Estimates for ideal, clean interfaces

C2/m Nb6C5 (021) on top of Cmcm niobium monoboride (010) by estimated r2SCAN+rVV10 -> work of separation 3.88 J/m²